- Hf (hafnium) (P6/mmm), dilute Si impurity: ML-r2SCAN enthalpy of solution from the pure element -0.6 eV
- face-centered cubic gold, dilute Al impurity: ML-r2SCAN enthalpy of solution from the pure element -0.8 eV
- Zn (zinc) (I41/amd), dilute Fe impurity: ML-r2SCAN enthalpy of solution from the pure element 0.6 eV
- α-tantalum metal, dilute Ca impurity: ML-r2SCAN enthalpy of solution from the pure element 3.0 eV